Machine-learning estimates, not calculations

SiC, interstitial Cd atom [+2], 3C
functional: ML-estimated HSE06
migration enthalpy: 1.85 eV

θ-Al2O3, Cu_Al + V_Al complex in the -5 charge state
functional: ML-r2SCAN
migration barrier: 2.15 eV

GeO2 in P42/mnm, +3 state of interstitial Ga atoms, rutile
functional: estimated HSE06
migration enthalpy: 0.3 eV

HfO2 in Pca21, Si on interstitial sites with charge +2, polar orthorhombic
functional: estimated HSE06
migration energy: 1.72 eV